These calculated values have been blurred a little, so none is exact

## hafnium orthosilicate in I4_1/amd, complex formed by Si-site P and Si-site P (P_Si–P_Si)
approximate HSE06 results
E_bind ((P_Si–P_Si)× from P_Si′ + P_Si•, positive if bound): 0.47 eV

## IGZO in P2/m, complex formed by interstitial F and O-site F (F_i–F_O), an ordered alloy
approximate HSE06 results
remark: F_i can rearrange into a lower defect
E_bind ((F_O–F_i)• from F_O• + F_i×, positive if bound): 0.6 eV

## monoclinic hafnium dioxide in P2_1/c, complex formed by Hf-site Lu and Hf-site Lu (Lu_Hf–Lu_Hf)
approximate HSE06 results
remark: the host may rearrange around Lu_Hf–Lu_Hf(0)
E_bind (neutral pair from neutral constituents, positive if bound): 0.85 eV

## corundum (aluminium oxide), oxygen divacancy (V_O–V_O)
approximate HSE06 results
E_bind ((V_O–V_O)•••• from V_O•• + V_O••, positive if bound): -0.68 eV

## 4H-SiC in P63mc, As on Si's site next to P on C's site
approximate HSE06 results
remark: As_Si–P_C(+2) can rearrange into a lower defect
E_bind ((As_Si–P_C)•• from As_Si• + P_C•, positive if bound): -0.52 eV

## zinc-blende SiGe in F-43m, B on Si's site next to interstitial O, an ordered alloy
approximate HSE06 results
remark: B_Si(-1) can rearrange into a lower defect
E_bind (neutral pair from neutral constituents, positive if bound): 0.85 eV

## ordered Hf0.5Zr0.5O2 in Pc, complex formed by Hf-site Sr and Hf-site Sc (Sr_Hf–Sc_Hf), an ordered alloy
approximate HSE06 results
remark: the host may rearrange around Sc_Hf–Sr_Hf(+2); the host may rearrange around Sr_Hf(+2)
E_bind ((Sc_Hf–Sr_Hf)•• from Sc_Hf× + Sr_Hf••, positive if bound): 0.52 eV

## diamond cubic Si in Fd-3m, Ga on Si's site next to Te on Si's site
approximate HSE06 results
E_bind ((Ga_Si–Te_Si)• from Ga_Si′ + Te_Si••, positive if bound): 1.15 eV

## monoclinic ZrO2 in P21/c, Cl on O's site next to a vacancy of O
approximate HSE06 results
remark: Cl_O–v_O(+5) may not be converged; the host may rearrange around Cl_O(+3)
E_bind ((Cl_O–V_O)••••• from Cl_O••• + V_O••, positive if bound): -0.36 eV

## quartz (silicon dioxide) in P3_221, complex formed by O-site N and O-site N (N_O–N_O)
approximate HSE06 results
remark: the host may rearrange around N_O–N_O(0); N_O–N_O(0) may not be converged
E_bind ((N_O–N_O)× from N_O× + N_O×, positive if bound): 0.97 eV

## wurtzite AlN in P63mc, Li on Al's site next to O on N's site
approximate HSE06 results
E_bind ((Li_Al–O_N)× from Li_Al′ + O_N•, positive if bound): 1.17 eV

## wurtzite gallium(III) nitride, complex formed by Ga-site In and Ga-site Fe (In_Ga–Fe_Ga)
approximate HSE06 results
E_bind ((Fe_Ga–In_Ga)′ from Fe_Ga′ + In_Ga×, positive if bound): 0.17 eV

## carbon in Fd-3m, complex formed by a substitutional Sn impurity and a substitutional Ge impurity (Sn_C–Ge_C)
approximate HSE06 results
remark: Ge_C–Sn_C(0) may not be converged
E_bind (neutral pair from neutral constituents, positive if bound): -3.5 eV

## cubic yttrium(III) oxide, complex formed by Y-site Zr and Y-site Si (Zr_Y–Si_Y)
approximate HSE06 results
E_bind (Fermi level at the host's own trapped hole's level, positive if bound): -0.63 eV

## hexagonal boron nitride, complex formed by B-site Si and a B antisite on the N site (Si_B–B_N)
approximate HSE06 results
E_bind (neutral pair from neutral constituents, positive if bound): 1.46 eV

## zinc blende indium(III) phosphide in F-43m, complex formed by In-site Sn and In-site Cd (Sn_In–Cd_In)
approximate HSE06 results
E_bind ((Cd_In–Sn_In)× from Cd_In′ + Sn_In•, positive if bound): 0.3 eV

## beta-gallia in C2/m, complex formed by Ga-site Mg and Ga-site Ge (Mg_Ga–Ge_Ga)
approximate HSE06 results
E_bind (neutral pair from neutral constituents, positive if bound): 3.35 eV